Predictions of a model fitted to DFT:

Zn₆RhPt (space group P4/mmm) was studied in ML-r²SCAN, where its density equals 10 g/cm³.
Within ML-r²SCAN+U, U₃Li₂SO₁₃ (space group I23) is found to have a density of 5.9 g/cm³.
Within ML-r²SCAN, InPd₄Mo (space group P4/mmm) is found to have a density of 11 g/cm³.
Within ML-r²SCAN, Zn₃Cu₂Zr₂ (space group Cmcm) is found to have a density of 7.6 g/cm³.